# Estimates from a network trained on simulations for materials that may not exist

Crystal & Space group & Theory & Remark & top zone-centre optical mode [cm⁻¹] \\
\hline
LaTaO3(TeO3) & P-1 & ML-hybrid DFT (HSE06) & without LO-TO splitting & 882 \\
Y2LaSi7 & Pmm2, no. 25 & ML-DFT (r2SCAN) & without LO-TO splitting & 430 \\
Cr2FeSrO8 & C2/m, no. 12 & ML-r²SCAN+U & without LO-TO splitting & 953 \\
Lu5Li6K2B17O37 & P6_3mc, no. 186 & ML-DFT (r2SCAN) & without LO-TO splitting & 1454 \\
HfSrS3 & Pnma, no. 62 & ML-DFT (r2SCAN) & without LO-TO splitting & 409 \\
Ni6Cd3Mn2S4O25 & Immm, no. 71 & ML-r²SCAN+U & without LO-TO splitting & 1100 \\
Mo2EuTlO8 & Pnma, no. 62 & ML-r²SCAN+U & without LO-TO splitting & 958 \\
Si2Tl7P7 & R3m, no. 160 & ML-DFT (r2SCAN) & without LO-TO splitting & 484 \\